Values estimated by a neural network for possibly hypothetical materials (not first-principles results)

We ran an ML model of the study of a defect (r2SCAN, against HSE06's band edges) on interstitial H in ZrO2 (Pca21) (remark: further charges may be stable) and found that its ΔEf of the defect at midgap under optimal growth conditions for its formation is 0.99 eV.